Machine-learning estimates, not calculations

Compound; Symmetry; Case; Theory; Remark; Result
ZnTe; F-43m; Cl on Te's site next to La on Zn's site; estimated HSE06; shallow levels aren't counted; ε(+2/0) referenced to the valence band edge 1.33 eV
α-Al2O3; R-3c; Te on O's site next to interstitial O; ML-estimated HSE06; -; binding energy for E_F pinned at the valence band's top 0.97 eV
germanium; -; single Fe interstitial and the H-on-Ge substitution on neighbouring sites; estimated HSE06; -; binding energy of the pair in charge state -2 1.21 eV
wurtzite AlN; P63mc; calcium in place of one aluminum atom next to a C_i interstitial; surrogate HSE06; -; binding energy (positive if they attract) (Ca_Al(-1) + C_i(+4) → Ca_Al–C_i(+3)) 3.36 eV
β-Ga2O3; C2/m; Fe substituting for Ga paired with the Al_Ga substitutional defect at nearest-neighbour distance; ML-predicted HSE06; -; binding energy (positive if they attract) (Fermi level at the host's own trapped hole's level) 0.03 eV
rock-salt MgO; -; B_Mg-Zr_Mg pair; ML-predicted HSE06; -; binding energy (positive if they attract) (B_Mg(+1) + Zr_Mg(+1) → B_Mg–Zr_Mg(+2)) 0.32 eV
α-quartz SiO2; -; interstitial C next to interstitial Li; estimated HSE06; -; pair binding energy (C_i(0) + Li_i(+1) → C_i–Li_i(+1)) 0.49 eV
monoclinic HfO2; P21/c; one Zr atom in place of a host Hf atom adjacent to Fe occupying one Hf site; ML-predicted HSE06; shallow levels aren't counted; thermodynamic +1/0 level above the valence band 0.73 eV
wurtzite ZnO; -; Ta-on-Zn substitution as a nearest neighbour of Ti on the Zn sublattice; ML-HSE06; -; binding energy for all-neutral constituents -0.33 eV
diamond cubic Si; -; complex of N at a Si site and a Be_i interstitial; estimated HSE06; -; neutral-state association energy 1.74 eV
rutile GeO2; P42/mnm; complex of carbon replacing an oxygen atom and antimony replacing a germanium atom; estimated HSE06; shallow levels aren't counted; 0/-1 transition level relative to the CBM (downward) 1.07 eV
rhombohedral LaAlO3; R-3c; first-neighbour pair formed by the W-on-Al substitution and one Ga atom in place of a host Al atom; estimated HSE06; -; binding energy at E_F = the valence band's top -0.08 eV